We used a machine-learned model to estimate what the named method would give for every value below; these are not calculations or measurements. Some random noise has been added.

Evaluating the relaxed interfacial work of separation for the Rh(111)/LaPO4(010) (monazite structure) junction incorporating 8.1e14 atoms/cm² of S (remark: this method failed a lab check: a work of adhesion's change between two substrates) with surrogate r2SCAN+rVV10 gives about 0.34 J/m².
In the surrogate r2SCAN+rVV10 description of the Mo(110)/SiO2(0001) (quartz structure) interface with S at 0.55 monolayer coverage (remark: this method failed a lab check: a work of adhesion's change between two substrates), the work of separation after relaxation is 0.29 J/m².
Method: surrogate r2SCAN+rVV10; property: work of separation (relaxed separated slabs minus the joined interface, per unit area, with the impurity on its preferred side); structure: the Bi(0001)/Ti2N(101) (anti-rutile structure) boundary decorated with F impurities at 7.9e14 cm⁻² (remark: this method has passed no lab check, and failed one on pairs that react); value: 0.4 J/m².
Checked the surrogate r2SCAN relaxed separation work (lower of the values for leaving the impurity on the film or on the substrate) for TaN-terminated Ta2N(11-21) (ε-Fe2N structure) coated with Tl(0001), with C impurities at 8.8e14 cm⁻² at the boundary (remark: not checked against measurements) and got about 1.14 J/m².
The surrogate r2SCAN prediction for the relaxed work of separation (impurity left on the energetically preferred surface) of a film of Ag(111) on N-terminated Ta2N(11-21) (ε-Fe2N structure) with 2.9 atoms/nm² of Ti at the interface (remark: not checked against measurements) is 1.5 J/m².
The work of separation (relaxed separated slabs minus the joined interface, per unit area, with the impurity on its preferred side) obtained with surrogate r2SCAN for Sn(100) bonded to AlF3(11-20) (rhombohedral trifluoride structure) with Cl impurities at 7.7e14 cm⁻² in between (remark: not checked against measurements) is about 0.42 J/m².
In surrogate r2SCAN, the relaxed film-substrate work of separation associated with the Sr(001)/Ti-terminated TiB2(0001) (aluminium diboride structure) junction incorporating N at 6.3 atoms per nm² (remark: not checked against measurements) is 2.0 J/m².
Method: surrogate r2SCAN+rVV10; property: film-substrate work of separation (including relaxation, with the impurity remaining on the surface where it is more stable); structure: Ag(111) in contact with Ta3N5(110) (pseudobrookite structure) across an interface containing O at an areal density of 7.1 nm^-2 (remark: this method failed its lab check); value: about 1.4 J/m².
The relaxed adhesion energy (work per area to split the interface, minimized over which surface keeps the impurity) for the Cu(001)/NiSi(011) (MnP structure) interface with 2.3e14 H atoms per square centimetre (remark: not checked against measurements), according to surrogate r2SCAN, is about 2.23 J/m².
For a system consisting of the interface between Cr(110) and NiGe(210) (MnP structure) containing N impurities at 7.0e14 cm⁻² (remark: not checked against measurements), the surrogate r2SCAN impurity-modified work of separation is 1.73 J/m².
Going by surrogate r2SCAN, the film-substrate work of separation (including relaxation, with the impurity remaining on the surface where it is more stable) for the Ru(0001)-on-TaN(001) (rock salt structure) interface carrying a sheet density of 8.3e14 Cl atoms per cm² (remark: not checked against measurements) should be 0.6 J/m².
